Estimates, from a fitted model

# ML-estimated volume per atom [Å³]; ML-estimated thermal conductivity κ [W m⁻¹ K⁻¹]
PdCCl<sub>2</sub>O = 21.3 1.9
TlPO<sub>5</sub> = 13.94 3.2
Ba2LuNbO6 = 14.69 3.4
Fe<sub>0.85</sub>Ba<sub>0.15</sub>V<sub>2</sub>O<sub>4</sub> = 10.76 4.6
FeMo3Se4 = 19.69 2.6
Li<sub>10</sub>Re<sub>2</sub>SnCl<sub>2</sub>O<sub>10</sub> = 10.66 1.8
hexagonal PdZn<sub>2</sub> [P6<sub>3</sub>/mmc, no. 194] = 14.62 80
Be2C(NCl)2 = 15.79 6.1
NaZnAsSe<sub>3</sub> = 25.2 0.9
La<sub>3</sub>GeBi<sub>5</sub> = 29.9 7.3
CuInS<sub>1.35</sub>Se<sub>0.65</sub> = 22.1 3.8
BaIn<sub>2</sub>Ru = 26.0 9
Li3ReO5 = 9.86 2.7
TiSI = 25.9 2.1
Ca2Ge3Au = 22.3 11
TlCuN3O6 [R3] = 13.71 1.4
Zr<sub>3</sub>Fe<sub>6</sub>N<sub>5</sub> = 11.08 10
Cs2Sb3O6 = 22.4 1.3
Gd<sub>3</sub>Si<sub>2</sub>S<sub>8</sub>Cl = 22.1 1.1
K<sub>2</sub>BaCl<sub>4</sub>(H<sub>2</sub>O)<sub>2</sub> = 19.16 0.8
SiAg2S3 = 21.0 0.27
Os<sub>4</sub>Pb<sub>7</sub>Cl<sub>2</sub>O<sub>15</sub> = 16.41 1.2
Cs<sub>3</sub>Mg<sub>4</sub>C<sub>3</sub>O<sub>9</sub>F<sub>5</sub> = 14.41 1.6
Al<sub>2</sub>Co(AsO<sub>4</sub>)<sub>3</sub> = 12.94 3.8